ML-r2SCAN meta-GGA predicts that amorphous Al0.74Mg0.26O1.17N0.13 (remark: a learned potential made the glass) has an estimated gap with tail states of 3.21 eV. ML-HSE06 hybrid DFT predicts that N on the O site (NO) in CuNb3O8 (P2_1/c, #14) (remark: further charges may be stable) has a (0/1-) acceptor level above the valence band of 0.12 eV. an ML model of a learned potential gives amorphous SiO2-Sc2O3-Y2O3 (molar ratio 89.5:5.5:5) a density of 2.53 g/cm³. ML-r2SCAN meta-GGA gives La3Ga5NiPt2 (P31m, #157) a plasma frequency ω_p of 3.41 eV. ML-r2SCAN+rVV10 predicts that Mg4Pt3Fe (Pmm2) has a bulk modulus K of 107 GPa. ML-r2SCAN+rVV10 gives Mg4Sn8Te9Se3 (Fddd) a hole effective mass of 0.219 m_0. ML-r2SCAN+D4 gives a (011)-oriented surface of Ag9AlS6 (P1, #1) an ionization energy of 5.63 eV. ML-r2SCAN meta-GGA predicts that Y2Pd4RhGe3 (P-4m2, #115) has a shear modulus μ of 27.4 GPa. ML-r2SCAN meta-GGA predicts that Y2AuRh4Ga3 (P-4m2) has a plasma frequency ω_p of 3.56 eV. ML-r2SCAN+rVV10 gives a Nb2CS2 contact to 1L PtTe2 an unrelaxed work of adhesion of 0.36 J m-2. ML-r2SCAN meta-GGA gives CrPb15(CN2)8N16 (P21) a bulk modulus K of 42.9 GPa. ML-r2SCAN+D3 predicts that amorphous Si13As7Te65Se15 (remark: a learned potential made the glass) has a form. energy of 0.00 eV atom⁻¹.